Crystal  Symmetry  Functional  Shear modulus [GPa]
La6Mg22Al  Fm-3m  ML-r²SCAN  22.8
CrBiAs2O8  P-1  ML-r2SCAN+rVV10  53